Predictions of a model fitted to DFT for materials that may not exist.

Calculations on amorphous Se₀.₈Si₀.₂ with ML-r2SCAN+rVV10 (remark: a learned potential made the glass) yield a ΔEf of -0.21 eV atom⁻¹.

Calculations on tetragonal NbPdGa₂ in P4/mmm, no. 123 with ML-r²SCAN yield a predicted band gap Eg of 0.00 eV.

With ML-r²SCAN, we obtain for monoclinic Fr₆IBr₅ in Cm, no. 8 a r2SCAN-BTE orientationally averaged lattice thermal conductivity at 300 K in the isotopically pure limit of 0.35 W/mK.

With ML-r²SCAN, we obtain for trigonal CaMg₂S₃ in P3̄m1, no. 164 (remark: without LO-TO splitting) a highest optical phonon frequency at Γ of 360 cm⁻¹.

Calculations on a (010) slab of orthorhombic trisilicon tetranitride (Si₃N₄) in Pmn2₁, no. 31 with ML-r²SCAN yield an ionization potential of 6.40 eV.

With ML-r²SCAN, we obtain for LiTl(CN)4 in P-43m an effective mass of electrons of 4.1 mₑ.

Calculations on rhombohedral CuGe₆₄ in R3̄m, no. 166 with ML-r²SCAN yield a shear modulus of 48.4 GPa.

Calculations on a neutral vacancy on the Fe sublattice in tetragonal FeRh₃Ge₄ in P4/mmm, no. 123 (Fe-rich) with ML-r²SCAN yield a formation energy E_f of -0.19 eV.

With ML-rev-vdW-DF2, we obtain for triclinic La₈AuGaAl₆O₂₄ in P1̄, no. 2 a predicted band gap Eg of 1.31 eV.

Calculations on amorphous In₂₂S₄₀Sb₃₀Se₈ with ML-r²SCAN (remark: a learned potential made the glass) yield a low-frequency dielectric constant of 28.8.

With ML-GGA-PBEsol, we obtain for a (201̄)-oriented monoclinic ScAl₂Sn₃As₄ surface in C2/m, no. 12 a work function φ of 4.51 eV.

With ML-r2SCAN+rVV10 with HSE06 band edges, we obtain for the hexagonal Zr₃Al₃C₅(0001)/HfO₂(010) (Pbca) interface (remark: this method failed a lab check) a Schottky barrier Φn of 1.25 eV.

Calculations on tetragonal potassium vanadium trioxide (KVO₃) in P4/mbm, no. 127 with ML-r²SCAN (remark: without LO-TO splitting) yield a highest optical phonon frequency at Γ of 985 cm⁻¹.

With ML-r²SCAN, we obtain for the (001) surface of Hf2Pd9Sb in P4/mmm a work function φ of 4.70 eV.

With an ML model of a dielectric-dependent hybrid+SOC, we obtain for the SrTiO₃–KTa₀.₇₅Sb₀.₂₅O₃ heterointerface on SrTiO₃(001) (remark: this method failed a lab check) a conduction band offset ΔEc (positive if lower in SrTiO₃) of 0.14 eV.

Calculations on I4/mcm Hf2Ge(112) on Pbcn CaNb2O6(010) with ML-r2SCAN+rVV10 with HSE06 band edges (remark: this method failed a lab check) yield a Schottky barrier Φn of 0.79 eV.

Calculations on a (103)-oriented tetragonal BaNiIn₆ surface in P4/mmm, no. 123 with ML-r²SCAN yield a surface energy γ of 0.70 J/m2.

With ML-r2SCAN with HSE06 band edges, we obtain for VPt3 on AlGaN2(000-1) (remark: this method failed a lab check) a Schottky barrier Φn of 2.30 eV.

Calculations on a (107)-oriented tetragonal Ti₄Mn₄Si₇ surface in I4/mmm, no. 139 with ML-r²SCAN yield a work function φ of 4.32 eV.

Calculations on BL IrNiS₄ with ML-r2SCAN+rVV10 (remark: this method failed a lab check) yield an energy per unit area required to separate the layers of 0.647 J/m2.

Calculations on K2InF5 in C2/m with ML-r²SCAN yield an effective mass of electrons of 0.67 mₑ.

With ML-HSE, we obtain for Ca2MgH3CN in P21 an ion-clamped dielectric constant of 4.32.

With ML-r²SCAN, we obtain for a neutral vacancy on the Cu sublattice in monoclinic Cu₂Ge₇ in C2/m, no. 12 (Cu-rich) a formation energy E_f of 0.65 eV.

With ML-r²SCAN, we obtain for Ca3YZn4 in Amm2 a bulk modulus B0 of 39.6 GPa.

With ML-r²SCAN, we obtain for a (001)-oriented orthorhombic Ba₄Zn₃Al surface in Pmm2, no. 25 a work function φ of 2.12 eV.

With ML-r2SCAN+rVV10, we obtain for Na(110) on WSi2(101) (molybdenum disilicide structure) (remark: this method failed a lab check) a reversible work per unit area to separate the interface into two free surfaces of 1.53 J/m2.

With ML-r²SCAN, we obtain for ZnInAsS in Pna21 a ΔHf of -0.62 eV atom⁻¹.

Calculations on tetragonal CuAg₇ in P4/mmm, no. 123 with ML-r²SCAN yield a bulk modulus B0 of 109 GPa.

With ML-r²SCAN, we obtain for the a-SiO₂/a-HfO₂ interface with Nd–P oxide interlayer (cation ratio 50:50) (remark: a learned potential made the glass; this method failed a lab check; the HfO2 is largely crystalline) a threshold voltage shift of -0.439 V.

With ML-r²SCAN, we obtain for a (010)-oriented monoclinic Ca₃Sn₂Sb₄ surface in P2₁/c, no. 14 (from the bulk band edges) an ionization potential of 4.26 eV.

With ML-r2SCAN+rVV10 with HSE06 band edges, we obtain for tetragonal Ag₂BaGeS₄(110) on orthorhombic InI(010) a valence band offset ΔEv (positive if lower in InI) of -0.09 eV.

Calculations on a (112̄1)-oriented hexagonal TbPt₄Cu surface in P6̄m2, no. 187 with ML-r²SCAN yield a r²SCAN adsorption energy of N of -0.18 eV.